Machine-learning estimates, not calculations

compound & space group & system & method & result \\
\hline
4H-SiC & P63mc & B on Si's site next to Re on C's site & estimated DFT-HSE06 & E$_{bind}$ for (B$_{\mathrm{Si}}$–Re$_{\mathrm{C}}$)$^{1+}$ from B$_{\mathrm{Si}}^{1-}$ + Re$_{\mathrm{C}}^{2+}$ (energy cost of separating the pair) 2.5 eV \\
HfO2 & Pca21 & C migration by the interstitial mechanism, polar orthorhombic, charge 0 & ML-predicted DFT-r2SCAN & migration barrier 1.43 eV \\